Output of a DFT surrogate for real and hypothetical materials

| compound | space group | system | theory | remark | result |
|---|---|---|---|---|---|
| Ga3RuBa | I4/mmm, #139 | - | ML-r2SCAN | - | room-temperature resistivity 61 uOhm cm |
| CdCuBa2 | P6_3/mmc, #194 | - | ML-r2SCAN, quasi-harmonic to first order | - | αV/3 at room temperature (r2SCAN) 21 ×10⁻⁶ K⁻¹ |
| Hg2BaO2Cl2 | P4/mbm, #127 | - | ML-r2SCAN | - | electron effective mass 0.4 m₀ |
| VBiCa2O6 | C2/m, #12 | - | ML-r2SCAN | - | electron effective mass 2.3 m₀ |
| Hf | Fm-3m | dilute Ge solute | ML-r2SCAN | - | E_sol relative to the pure solute element -0.6 eV |
| Cs3Nd4NbV2O15 | P21 | (001) surface, from the bulk band edges | ML-HSE06 | 4f levels left out | IP 4.6 eV |
| Cu2Zr4N(110) surface | Fd-3m, #227 | - | ML-r2SCAN | - | vacuum work function 3.4 eV |
| VTa2Sn3O9(01-12) surface | P-3m1, #164 | from the bulk band edges | ML-r2SCAN+U | - | IP 4.1 eV |
| amorphous Zn84Nb10Al6 oxide | - | - | ML-r2SCAN+rVV10 | a learned potential made the glass | E 92 GPa |
| Cu3SiMo2P5O24 | Pm, #6 | - | ML-r2SCAN+U | - | shear modulus G 36 GPa |
| InFeO3 | R-3 | Mg on In's site | ML-DD-RSH-CAM | further charges may be stable | (0/+) CTL above the VBM 0.9 eV |
| Rb4FeN2 | P-1 | at 300 K | ML-r2SCAN | - | phonon thermal conductivity of the isotopically pure crystal 0.7 W/(m K) |
| β-Al1.25In0.25Ga0.5O3/β-Al1.5In0.25Ga0.25O3 interface, coherently strained to (−201)-oriented β-Ga2O3 | - | - | an ML model of a dielectric-dependent hybrid+SOC | this method failed a lab check | valence-band offset (first layer minus the second layer) 0.1 eV |
| monolayer α-In2Se3 (tetrahedral In down) on Al(110) | - | - | ML-r2SCAN+rVV10 with HSE06 band edges | this method failed a lab check | ΦBn 0.2 eV |
| RuLa | Cmcm, #63 | - | ML-r2SCAN | - | Drude plasma frequency 3.6 eV |
| amorphous Sn46In32Ge12Mg10 oxide | - | - | ML-r2SCAN | a learned potential made the glass | ε(0) 14 |
| Zn2PtPd2 | Cmmm, #65 | - | ML-r2SCAN | - | ΔEf -0.5 eV per atom |
| In0.5Ga0.5As/AlP0.25Sb0.75 on In0.375Al0.625As(001) | - | - | ML-HSE06+SOC | this method failed a lab check | valence-band offset (first layer minus the second layer) -0.2 eV |
| amorphous hafnium titanium aluminum oxide (Ti/(Hf+Ti+Al) = 0.18, Al/(Hf+Ti+Al) = 0.1) | - | - | ML-r2SCAN+rVV10 | a learned potential made the glass | formation energy relative to the pure elements -3.6 eV per atom |
| BaGe contact to 4H-SiC(000-1) | - | - | ML-r2SCAN with HSE06 band edges | this method failed a lab check | ΦBn 2.2 eV |
| a-SiNbLaON (13.2 at.% Si, 12.1 at.% Nb, 9.3 at.% La, 54.9 at.% O and 10.5 at.% N) | - | - | ML-r2SCAN+rVV10 | a learned potential made the glass | E 85 GPa |
| RuMgPrSrO6 | Pc, #7 | praseodymium vacancy (V_Pr) | ML-HSE06 | further charges may be stable; 4f levels left out | (0/+) CTL above the VBM 0.8 eV |
| RhPtSb2 | Pnnm | - | ML-r2SCAN | - | room-temperature resistivity 22 uOhm cm |
| amorphous silicon tantalum yttrium oxide (Ta/(Si+Ta+Y) = 0.42, Y/(Si+Ta+Y) = 0.05) | - | - | ML-r2SCAN | a learned potential made the glass | energy of formation (E_form) -3.0 eV per atom |